Estimates for ideal, clean interfaces

surrogate r²SCAN+rVV10 run on V₃S(101) deposited on Ti₃AlC(110) finished: work of separation = 3.98 J/m²
surrogate r²SCAN+rVV10 run on SnS₂(0001) deposited on Li₃Sb(111) finished: work of separation = 0.68 J/m²
surrogate r²SCAN+rVV10 run on HgF₂(110) deposited on LiBr(100) finished: work of separation = 0.94 J/m²
surrogate r²SCAN+rVV10 run on SrN₂O₆(100) deposited on Ca₃Ti₂O₇(100) finished: work of separation = 0.52 J/m²
surrogate r²SCAN+rVV10 run on Mo₂N(101) deposited on Ru(101̄0) finished: work of separation = 5.56 J/m²
surrogate r²SCAN+rVV10 run on Pm-3m ZrRu(100) on Fm-3m Ir(111) finished: work of separation = 5.42 J/m²
surrogate r²SCAN+rVV10 run on I-4 Zr3Te(110) on Pm-3n Mo3Si(110) finished: work of separation = 4.65 J/m²
surrogate r²SCAN+rVV10 run on NiSi(011) deposited on CdTe(100) (remark: this method failed a lab check: work of separation) finished: work of separation = 0.81 J/m²
surrogate r²SCAN+rVV10 run on R-3m RbHoS2(0001) on I4/mmm Ba2ZrO4(001) finished: work of separation = 0.27 J/m²
surrogate r²SCAN+rVV10 run on ScAlN₂(110) [wurtzite (10-10)] deposited on Mg₂Sn(110) finished: work of separation = 2.07 J/m²
surrogate r²SCAN+rVV10 run on Nb(110) deposited on ZrH₂(101) finished: work of separation = 2.99 J/m²
surrogate r²SCAN+rVV10 run on I41/amd Mg2NF(101) on Fm-3m Li2O(111) finished: work of separation = 1.04 J/m²
surrogate r²SCAN+rVV10 run on CoSi₂(110) deposited on Tm₂O₂S(011̄1) (remark: this method failed a lab check: work of separation) finished: work of separation = 1.33 J/m²
surrogate r²SCAN+rVV10 run on I4/m Ta4N5(001) on P4/mbm YB4(001) finished: work of separation = 2.82 J/m²
surrogate r²SCAN+rVV10 run on Fe(100) deposited on monoclinic Al₂O₃(100) (remark: this method failed a lab check: work of separation) finished: work of separation = 1.49 J/m²
surrogate r²SCAN+rVV10 run on Im-3m Nb(110) on Fm-3m K2PtCl6(100) (remark: this method failed a lab check: work of separation) finished: work of separation = 0.83 J/m²
surrogate r²SCAN+rVV10 run on MgAg(110) deposited on ZrSiSe(001) finished: work of separation = 0.86 J/m²
surrogate r²SCAN+rVV10 run on Ni₂B(101) deposited on Ba₂OTe(001) (remark: this method failed a lab check: work of separation) finished: work of separation = 1.04 J/m²
surrogate r²SCAN+rVV10 run on PdGe(011) deposited on MoO₃(100) (remark: this method failed a lab check: work of separation) finished: work of separation = 0.69 J/m²
surrogate r²SCAN+rVV10 run on R-3 Ba2BiSbO6(01-12) on P4/nmm LaOCl(001) finished: work of separation = 0.32 J/m²
surrogate r²SCAN+rVV10 run on Ti(101̄1) deposited on Nb₅Te₄(110) finished: work of separation = 2.34 J/m²
surrogate r²SCAN+rVV10 run on Zr₂InN(0001) deposited on Ta₂B(211) finished: work of separation = 4.6 J/m²
surrogate r²SCAN+rVV10 run on Pm-3m HoMg(100) on I4/mcm W2B(001) finished: work of separation = 3.89 J/m²
surrogate r²SCAN+rVV10 run on Al(111) deposited on TbHg(111) finished: work of separation = 2.1 J/m²